Machine-learning estimates, not calculations

Q: What does ML-estimated r2SCAN+rVV10 give for the CoGe(110) (C2/m)/AgAlTe2(103) (I-42d) interface (remark: this method failed a lab check: work of separation)?
A: The interface separation energy is 1.71 J m-2.

Q: What does ML-estimated r2SCAN+rVV10 give for the TiIr3(100) (Pm-3m)/LuMg(110) (Pm-3m) interface?
A: The interface separation energy is 4.75 J m-2.

Q: What does ML-estimated r2SCAN+rVV10 give for the Nb3Au(100) (Pm-3n)/LiC(011) (Immm) interface (remark: this method failed a lab check: work of separation)?
A: The interface separation energy is 1.88 J m-2.

Q: What does ML-estimated r2SCAN+rVV10 give for the HfIr3(100) (Pm-3m)/PtGeSe(010) (Pca2_1) interface (remark: this method failed a lab check: work of separation)?
A: The interface separation energy is 2.71 J m-2.

Q: What does ML-estimated r2SCAN+rVV10 give for the FeCo(110) (Pm-3m)/GdScO3(001) (Pnma) interface (remark: this method failed a lab check: work of separation)?
A: The interface separation energy is 2.06 J m-2.

Task: estimate the ML-estimated r2SCAN+rVV10 result for the C(110) (Fd-3m)/GaS(0001) (P6_3/mmc) interface.
Answer: interface separation energy 0.33 J m-2

Q: What does ML-estimated r2SCAN+rVV10 give for the Ga2Se3(010) (Cc)/LaAlO3(10-14) (R-3c) interface?
A: The interface separation energy is 0.84 J m-2.

Q: What does ML-estimated r2SCAN+rVV10 give for the Ni2Si(101) (Pnma)/Sr2Sn(001) (Pnma) interface (remark: this method failed a lab check: work of separation)?
A: The interface separation energy is 1.95 J m-2.

Q: What does ML-estimated r2SCAN+rVV10 give for the Ag(111) (Fm-3m)/ZnCr2O4(100) (Fd-3m) interface (remark: this method failed a lab check: work of separation)?
A: The interface separation energy is 1.24 J m-2.

Task: estimate the ML-estimated r2SCAN+rVV10 result for the TaMoN(001) (P4/nmm)/TiO(20-1) (C2/m) interface.
Answer: interface separation energy 2.8 J m-2

Task: estimate the ML-estimated r2SCAN+rVV10 result for AgMg(110) on Al2SiO5(001) (andalusite structure) (remark: this method failed a lab check: a work of adhesion's change between two substrates).
Answer: work of interfacial separation per unit area 1.08 J m-2

Q: What does ML-estimated r2SCAN+rVV10 give for the LuRh2(110) (Fd-3m)/Mg2Si(110) (Fm-3m) interface (remark: this method failed a lab check: work of separation)?
A: The interface separation energy is 3.07 J m-2.

Q: What does ML-estimated r2SCAN+rVV10 give for the Mo2C(101) (Pbcn)/TaB2(0001) (P6/mmm) interface?
A: The interface separation energy is 4.82 J m-2.

Q: What does ML-estimated r2SCAN+rVV10 give for the NbGa3(101) (I4/mmm)/Cu3Al(100) (Pmmn) interface?
A: The interface separation energy is 2.86 J m-2.

Task: estimate the ML-estimated r2SCAN+rVV10 result for the SmRh(110) (Pm-3m)/ScPt3(111) (Pm-3m) interface.
Answer: interface separation energy 3.33 J m-2

Task: estimate the ML-estimated r2SCAN+rVV10 result for the Bi(0001) (R-3m)/BN(0001) (P6_3/mmc) interface (remark: this method failed a lab check: work of separation).
Answer: interface separation energy 0.32 J m-2

Task: estimate the ML-estimated r2SCAN+rVV10 result for the Bi(0001) (R-3m)/V(100) (Im-3m) interface.
Answer: interface separation energy 1.93 J m-2

Q: What does ML-estimated r2SCAN+rVV10 give for the MgH2(100) (P4_2/mnm)/MgTe(10-10) (P6_3mc) interface?
A: The interface separation energy is 0.39 J m-2.

Task: estimate the ML-estimated r2SCAN+rVV10 result for the CrB(021) (Cmcm)/W(110) (Pm-3n) interface.
Answer: interface separation energy 6.4 J m-2

Q: What does ML-estimated r2SCAN+rVV10 give for the LaMg2(111) (Fd-3m)/Tl(10-11) (P6_3/mmc) interface?
A: The interface separation energy is 1.68 J m-2.

Q: What does ML-estimated r2SCAN+rVV10 give for the PdHg(101) (P4/mmm)/PtP2(100) (Pa-3) interface (remark: this method failed a lab check: work of separation)?
A: The interface separation energy is 1.93 J m-2.

Task: estimate the ML-estimated r2SCAN+rVV10 result for the Fe(110) (Im-3m)/SiC2N4(110) (Pn-3m) interface (remark: this method failed a lab check: work of separation).
Answer: interface separation energy 0.74 J m-2

Task: estimate the ML-estimated r2SCAN+rVV10 result for P63/mmc Ti(0001) on Pnma Ru2Si(001).
Answer: interface separation energy 5.5 J m-2

Q: What does ML-estimated r2SCAN+rVV10 give for Cmmm Ta5B6(010) on I4/mmm Ca2ZnN2(001) (remark: this method failed a lab check: work of separation)?
A: The interface separation energy is 1.56 J m-2.